rhombohedral Y2GaC in R-3m by ML-r²SCAN → modulus of rigidity (G) 41.1 GPa